Predictions of a model fitted to DFT for materials that may not exist:

Mg2RuSb in No. 136 by ML-HSE06 hybrid DFT → estimated band gap 0.0 eV
crystalline V3Zr gate on a-HfO2 by ML-r2SCAN meta-GGA (remark: a learned potential made the glass; this method failed a lab check) → effective work function 3.6 eV
Al5PtPd in No. 123 by ML-r2SCAN meta-GGA → plasma frequency 6.1 eV
Y4O4TeSe in No. 164 by ML-r2SCAN meta-GGA → bulk modulus 112 GPa